Calculated results with some random noise added

Within approximate hybrid DFT (HSE06), the (Al(Hf)–La(Hf)) defect complex in polar orthorhombic HfO2 (Pca2_1) (remark: the host may rearrange around Al_Hf–La_Hf(0)) is found to have a (0/2−) defect level above the top of the valence band of 1.33 eV.